ML estimates

ML-r²SCANh run on O4 Ra1 Re1 (space group I4₁/a, tetragonal) finished: estimated band gap = 1.7 eV
ML-DFT-PBEsol run on Cu3 Ga2 In1 (space group P2₁2₁2₁, orthorhombic) finished: estimated band gap = 0.0 eV